Surrogate-model predictions for known or invented materials (not simulated directly)

ML-r²SCAN gives Ga1 Hf2 Pt2 Sb1 (I4̄2d, #122) a max. energy harvesting FoM of 0.2 GPa.

ML-r²SCAN predicts that Ba14 Eu7 In2 Nb7 O45 (I4̄m2, #119) (at 300 K) has a percentage share of four-phonon interactions in the scattering of heat-conducting phonons of 13.

ML-r²SCAN + SOC predicts that B13 H16 N4 O2 (P1̄, #2) has a SOC-induced valence-band spin splitting of 0.0 meV.

ML-r²SCAN+rVV10 predicts that Cd2 P3 Sr2 (C2/m, #12) (at 300 K) has a median phonon scattering time for heat-carrying modes of 15 ps.